These calculated values have been blurred a little, so none is exact

| formula | symmetry | case | theory | remark | result |
|---|---|---|---|---|---|
| A-type La2O3 | - | N at a site normally held by O immediately neighbouring Si substituting for La | approximate HSE06 | - | binding energy with pair and constituents neutral 3.18 eV |
| monoclinic HfO2 | P21/c | nearest-neighbor pair of substitutional strontium on the hafnium sublattice and silicon on the hafnium site | approximate HSE06 | the host may rearrange around Si_Hf–Sr_Hf(0) | 0/-2 thermodynamic level below the CBM 4.13 eV |
| m-ZrO2 | - | complex of Ta on the Zr site and an Y atom occupying a Zr site | approximate HSE06 | - | defect-pair binding energy for Ta_Zr(0) + Y_Zr(-1) → Ta_Zr–Y_Zr(-1) 0.14 eV |
| zinc-blende ZnSe | - | nearest-neighbor pair of a missing zinc atom and a N_Se substitution | approximate HSE06 | N_Se–v_Zn can rearrange into a lower defect | -2/-3 ionization level above the VBM 2.17 eV |